Machine-learning estimates, not calculations

As on Hf's site next to a vacancy of Hf in HfO2 (Pca21) was studied in ML-predicted HSE06 (remark: shallow levels aren't counted), where its charge-state transition level (3−/5−) referenced to the VBM equals 4.12 eV.

The Mn–P complex (Mn$_{\mathrm{i}}$–P$_{\mathrm{Si}}$) in diamond cubic silicon was studied in estimated HSE06 (remark: shallow levels aren't counted), where its charge-state transition level (+/0) referenced to the VBM equals 0.87 eV.

The O–Y complex (O$_{\mathrm{i}}$–Y$_{\mathrm{Al}}$) in wurtzite aluminum nitride was studied in ML-predicted HSE06 (remark: shallow levels aren't counted), where its charge-state transition level (0/2−) referenced to the VBM equals 3.01 eV.

Zr on Be's site next to a vacancy of O in wurtzite BeO (P63mc) was studied in ML-HSE06 (remark: shallow levels aren't counted), where its charge-state transition level (−/2−) referenced to the VBM equals 7.45 eV.

Within ML-HSE06, the C–Zr complex (C$_{\mathrm{i}}$–Zr$_{\mathrm{Sn}}$) in α-tin monoxide (remark: shallow levels aren't counted) is found to have a charge-state transition level (2+/0) referenced to the VBM of 0.43 eV.

The O–Ga complex (OC–GaC) in diamond (carbon) was studied in estimated HSE06 (remark: shallow levels aren't counted), where its charge-state transition level (−/2−) referenced to the VBM equals 4.83 eV.

C on Hf's site next to W on Hf's site in HfZrO4 (Pc) (an ordered alloy) was studied in surrogate HSE06 (remark: shallow levels aren't counted), where its charge-state transition level (+/0) referenced to the VBM equals 3.69 eV.

Within ML-estimated HSE06, the N–Be complex (N$_{\mathrm{i}}$–Be$_{\mathrm{Si}}$) in alpha-quartz silica (remark: shallow levels aren't counted) is found to have a charge-state transition level (+/0) referenced to the VBM of 2.03 eV.

Within ML-HSE06, the O–Y complex (O$_{\mathrm{i}}$–Y$_{\mathrm{Ca}}$) in cubic calcium fluoride (remark: shallow levels aren't counted) is found to have a charge-state transition level (+/0) referenced to the VBM of 3.52 eV.

Within ML-HSE06, the Co–Se complex (Co$_{\mathrm{i}}$–Se$_{\mathrm{Ge}}$) in diamond-cubic germanium (remark: shallow levels aren't counted) is found to have a charge-state transition level (3+/2+) referenced to the VBM of 0.39 eV.

The Y–Cl complex (YSi–ClC) in 4H-silicon carbide was studied in ML-HSE06 (remark: shallow levels aren't counted), where its charge-state transition level (+/0) referenced to the VBM equals 2.55 eV.

Within ML-estimated HSE06, Ti on Ga's site next to interstitial Li in β-Ga2O3 (C2/m) (remark: shallow levels aren't counted) is found to have a charge-state transition level (2+/+) referenced to the VBM of 3.11 eV.

The Mg–Mg complex (MgAl–MgAl) in theta-alumina was studied in ML-predicted HSE06 (remark: shallow levels aren't counted), where its charge-state transition level (−/2−) referenced to the VBM equals 1.34 eV.

The vacancy–La complex (VGe–LaGe) in rutile germanium dioxide (P4$_2$/mnm, no. 136) was studied in ML-HSE06 (remark: shallow levels aren't counted), where its charge-state transition level (0/−) referenced to the VBM equals 1.35 eV.

The vacancy–Sc complex (VO–ScY) in cubic yttrium oxide was studied in surrogate HSE06 (remark: shallow levels aren't counted), where its charge-state transition level (+/0) referenced to the VBM equals 4.27 eV.

B on Ga's site next to a vacancy of Zn in InGaZnO4 (P2/m) (an ordered alloy) was studied in ML-predicted HSE06 (remark: shallow levels aren't counted), where its charge-state transition level (+/−) referenced to the VBM equals 1.26 eV.